Estimated by a model fitted to DFT

rock-salt MgO, Te_O–Na_i pair by ML-estimated HSE06 => pairing energy (neutral pair from neutral constituents, energy released on pairing) 0.24 eV
CuAu-I ordered InGaAs2 [P-4m2], Ta on In's site next to interstitial Cr, an ordered alloy by ML-predicted HSE06 (remark: shallow levels aren't counted) => double donor level (1+/2+) above E_v 0.28 eV
o-HfO2 [#29], Re_Hf–Sn_Hf pair by ML-HSE06 (remark: shallow levels aren't counted) => transition level (4-/3-) below E_c 0.84 eV
wurtzite AlN, Vac_Al–Na_i pair by ML-HSE06 => pairing energy (neutral pair from neutral constituents, energy released on pairing) 5.89 eV
rutile GeO2 [#136], oxygen-vacancy-assisted migration of oxygen-site carbon, charge state 0 by ML-predicted HSE06 => migration barrier 2.83 eV
sphalerite ZnSe, Mn_Zn–Vac_Se pair by surrogate HSE06 => pairing energy (Mn_Zn^0 + Vac_Se^2+ → (Mn_Zn-Vac_Se)^2+, energy released on pairing) 0.31 eV
diamond cubic Si [Fd-3m], N on Si's site next to interstitial vanadium (V, which isn't a vacancy) by ML-estimated HSE06 => pairing energy (N_Si^0 + vanadium_i^1+ → (N_Si-vanadium_i)^1+, energy released on pairing) 1.89 eV
3C-SiC, Ca_C–O_i pair by estimated HSE06 => pairing energy (Ca_C^1- + O_i^0 → (Ca_C-O_i)^1-, energy released on pairing) 1.31 eV
zinc-blende GaP [#216], phosphorus-vacancy-assisted migration of phosphorus-site oxygen, charge state 0 by surrogate r2SCAN => migration barrier 2.7 eV
TiO2 [P42/mnm], Fe migration by the interstitial mechanism, rutile, charge +2 by ML-predicted r2SCAN => migration barrier 1.45 eV
2H-WS2 [P63/mmc], Li on W's site next to Mo on W's site by ML-HSE06 => pairing energy (Fermi level at the conduction band minimum, energy released on pairing) -0.13 eV
rutile SnO2, In_Sn–Si_O pair by ML-estimated HSE06 => pairing energy (In_Sn^1- + Si_O^4+ → (In_Sn-Si_O)^3+, energy released on pairing) 2.55 eV
InGaZnO4 [#10], Si_Ga–O_i pair, ordered mixed crystal by surrogate HSE06 => pairing energy (Fermi level at the conduction band minimum, energy released on pairing) 0.98 eV
cubic diamond (C), B_C–Mo_C pair by ML-estimated HSE06 => pairing energy (B_C^1- + Mo_C^1+ → (B_C-Mo_C)^0, energy released on pairing) 1.57 eV
2H-MoS2 [P63/mmc], Be on Mo's site next to Hf on Mo's site by surrogate HSE06 (remark: shallow levels aren't counted) => acceptor level (1-/0) above E_v 0.01 eV
β-Si3N4, Ag_Si–Vac_N pair by ML-predicted HSE06 (remark: shallow levels aren't counted) => acceptor level (1-/0) above E_v 1.95 eV